Task: estimate the ML-HSE06 on a learned potential's paths result for hydrogen vacancy (V_H) diffusion in C₁₆H₁₄CaO₈ (C2/c) (ion charge: 2, path: the easiest).
Answer: migration energy barrier 0.76 eV

Task: estimate the ML-r²SCAN on a learned potential's paths result for Hᵢ diffusion in HLaNiSn (Pnma) (path: the easiest).
Answer: migration energy barrier 0.46 eV

Q: What does ML-r²SCAN+rVV10 on a learned potential's paths give for Mnᵢ diffusion in BaMnPr₂S₅ (I4/mcm) (ion charge: 3, path: the easiest)?
A: The migration energy barrier is 0.86 eV.

Q: What does ML-r²SCAN on a learned potential's paths give for copper vacancy (V_Cu) diffusion in copper metastannate (CuSnO₃) (R-3) (ion charge: 2, path: the easiest)?
A: The migration energy barrier is 1.94 eV.

Q: What does ML-r²SCAN+rVV10 on a learned potential's paths give for oxygen vacancy (Vac_O) diffusion in OTeV₄ (P2₁/c) (path: the easiest)?
A: The migration energy barrier is 1.91 eV.

Task: estimate the ML-HSE06 on a learned potential's paths result for O migration by the vacancy mechanism in Bi2ZnO4 (P4/ncc) (charge: -2, path: the easiest).
Answer: migration energy barrier 0.53 eV

Task: estimate the ML-r²SCAN+rVV10 on a learned potential's paths result for arsenic vacancy (V_As) diffusion in As₂HgS₄ (P2₁/c) (ion charge: 2, path: the easiest).
Answer: migration energy barrier 0.99 eV

Task: estimate the ML-r²SCAN on a learned potential's paths result for nitrogen vacancy (V_N) diffusion in Fe₃N₄Ti (Pm-3m) (path: the easiest).
Answer: migration energy barrier 1.93 eV